cubic Al (110)/Nb2C (010) [Pbcn] interface, coincidence cell 2
functional: ML-r2SCAN+rVV10
remark: this method failed a lab check
work of separation: 3.70 J/m²

tetragonal NbP (101)/trigonal Si3N4 (10-10) interface
functional: ML-r2SCAN+rVV10
remark: this method failed a lab check
work of separation: 2.39 J/m²

P6/mmm YGa2(10-11) on Fm-3m Fe3Si(110)
functional: ML-r2SCAN+rVV10
remark: this method failed a lab check
work of separation: 2.86 J/m²

Pm-3m Pd3Sn(111) on R-3m KPrS2(10-14)
functional: ML-r2SCAN+rVV10
remark: this method failed a lab check
work of separation: 0.98 J/m²

cubic K (111)/cubic CoSi2 (111) interface
functional: ML-r2SCAN+rVV10
remark: this method failed a lab check
work of separation: 1.23 J/m²

cubic LaCd (110)/cubic Mo (110) interface
functional: ML-r2SCAN+rVV10
remark: this method failed a lab check
work of separation: 2.94 J/m²

hexagonal TaB2 (10-11)/tetragonal Bi2OS2 (001) interface
functional: ML-r2SCAN+rVV10
remark: this method failed a lab check
work of separation: 0.97 J/m²

tetragonal PbTiO3 (100)/hexagonal AlN (10-10) interface
functional: ML-r2SCAN+rVV10
remark: this method failed a lab check
work of separation: 2.44 J/m²

Fm-3m Pt(100) on Pm-3m ScPd3(110)
functional: ML-r2SCAN+rVV10
remark: this method failed a lab check
work of separation: 4.55 J/m²

orthorhombic Ru5Si3 (100)/monoclinic ZnV2O6 (001) interface
functional: ML-r2SCAN+rVV10
remark: this method failed a lab check
work of separation: 1.76 J/m²

cubic SrHg (110)/cubic YSb (100) interface
functional: ML-r2SCAN+rVV10
remark: this method failed a lab check
work of separation: 1.04 J/m²

cubic Ag (111)/tetragonal Cu2ZnSnS4 (100) interface
functional: ML-r2SCAN+rVV10
remark: this method failed a lab check
work of separation: 1.13 J/m²

P-6m2 GaSe(0001) on F-43m AlSb(110)
functional: ML-r2SCAN+rVV10
remark: this method failed a lab check
work of separation: 0.17 J/m²

tetragonal Na3PaF8 (112)/tetragonal CsN3 (110) interface
functional: ML-r2SCAN+rVV10
remark: this method failed a lab check
work of separation: 0.22 J/m²

orthorhombic Ca2Si (100)/rhombohedral CdCN2 (01-12) interface
functional: ML-r2SCAN+rVV10
remark: this method failed a lab check
work of separation: 1.14 J/m²

Fd-3m ZnGa2O4(100) on Cmc21 Si2N2O(110), fit 4
functional: ML-r2SCAN+rVV10
remark: this method failed a lab check
work of separation: 2.82 J/m²

cubic SrMnO3 (100)/tetragonal CaHI (001) interface
functional: ML-r2SCAN+rVV10
remark: this method failed a lab check
work of separation: 0.39 J/m²

R-3m Y2C(0001) on Pnma MoGe2(001)
functional: ML-r2SCAN+rVV10
remark: this method failed a lab check
work of separation: 3.13 J/m²

cubic YPt2 (110)/tetragonal PaAs2 (001) interface
functional: ML-r2SCAN+rVV10
remark: this method failed a lab check
work of separation: 2.38 J/m²

tetragonal Ir3Si (101)/monoclinic As2Te3 (001) interface
functional: ML-r2SCAN+rVV10
remark: this method failed a lab check
work of separation: 2.32 J/m²

tetragonal CaGeN2 (001)/tetragonal BaTiO3 (100) interface
functional: ML-r2SCAN+rVV10
remark: this method failed a lab check
work of separation: 2.45 J/m²

cubic K (110)/orthorhombic ZnGeN2 (100) interface
functional: ML-r2SCAN+rVV10
remark: this method failed a lab check
work of separation: 1.14 J/m²

monoclinic MoO2 (010)/cubic TiN (100) interface
functional: ML-r2SCAN+rVV10
remark: this method failed a lab check
work of separation: 1.51 J/m²

Fm-3m Rh(111) on I4/mmm Ba2ZnN2(001)
functional: ML-r2SCAN+rVV10
remark: this method failed a lab check
work of separation: 1.22 J/m²